# Surrogate-model predictions for materials that may not exist (not simulated directly)

Q: What does ML-r2SCAN give for K and Na on each other's sites in KNa2NpO4 [Fmmm] (charge: 0)?
A: The energy cost of swapping two nearby atoms is 0.33 eV.

Task: estimate the ML-r²SCAN+rVV10 result for the CoAl (100)/InGaO$_{3}$ (11-20) interface (remark: this method failed a lab check).
Answer: work of separation (WoS) 3.04 J m-2

Task: estimate the ML-r²SCAN+rVV10 result for amorphous Ge34Te13S53 (remark: a learned potential made the glass).
Answer: gravimetric density 3.40 g/cm³

Task: estimate the ML-r2SCAN result for Ir$_{4}$TiSr$_{2}$Ge$_{3}$ [P-4m2].
Answer: ΔH$_{f}$ -0.74 eV/atom

Task: estimate the ML-r²SCAN+rVV10 result for monolayer Sb2Te3 on NiSi2(111).
Answer: unrelaxed separation energy per unit area 0.59 J m-2

Q: What does ML-HSE06+SOC give for In0.8125Ga0.1875As0.875P0.125/Al0.0625Ga0.9375As on InP(001) (remark: this method failed a lab check)?
A: The conduction-band offset (Al$_{0.0625}$Ga$_{0.9375}$As minus In$_{0.8125}$Ga$_{0.1875}$As$_{0.875}$P$_{0.125}$) is 0.33 eV.

Q: What does ML-r²SCAN+U and HSE06 give for TaHfCrO$_{6}$ [P4$_{2}$nm]?
A: The static dielectric constant κ is 23.4.

Task: estimate the ML-r2SCAN result for the interface between NbCr$_{2}$ and CdTe (001).
Answer: interfacial energy per unit area (γ$_{int}$) 0.95 J m-2

Q: What does ML-r2SCAN give for a (010)-oriented ScMnY$_{2}$O$_{6}$ surface [C2/c]?
A: The surface formation energy is 1.33 J m-2.

Task: estimate the ML-r2SCAN result for the interface between YNi and Si (110).
Answer: interfacial energy per unit area (γ$_{int}$) -0.91 J m-2

Q: What does ML-r2SCAN give for KLi2In3O6 [P21]?
A: The electron effective mass m* is 0.35 m_e.

Task: estimate the ML-r2SCAN result for CaBa$_{4}$O$_{4}$ [I4/m].
Answer: modulus of rigidity 25.7 GPa

Q: What does an ML model of the study of a defect (r²SCAN+rVV10, against HSE06's band edges) give for H$_{\mathrm{i}}$ in InMg$_{2}$AgSe$_{4}$ [Cm] (remark: further charges may be stable)?
A: The defect formation energy at mid-gap under the most favorable growth conditions is 1.20 eV.

Q: What does ML-r²SCAN+rVV10 with HSE06 band edges give for 4H SiC (11-20) contacted by YP (100) (remark: this method failed a lab check)?
A: The n-type SBH is 1.78 eV.

Task: estimate the ML-r2SCAN result for non-crystalline Si–Al–O–N (30.3 at.% Si, 4.9 at.% Al, 58.3 at.% O and 6.5 at.% N) (remark: a learned potential made the glass).
Answer: formation energy per atom (ΔE$_{f}$) -2.70 eV/atom

Task: estimate the ML-r²SCAN+rVV10 result for a (100)-oriented SnMgGe$_{4}$Se$_{6}$ surface [P1].
Answer: ionization potential 4.93 eV